| Formula | Symmetry | Case | Theory | Result |
|---|---|---|---|---|
| Li3Ag8Sn2Au3Se14 | C2/m | - | ML-hybrid DFT (HSE06) | predicted electronic band gap 0.1 eV |
| NaLa6Al3Se14 | P3 | neutral Se vacancy, Se-rich | ML-DFT (r2SCAN) | E_f 3.4 eV |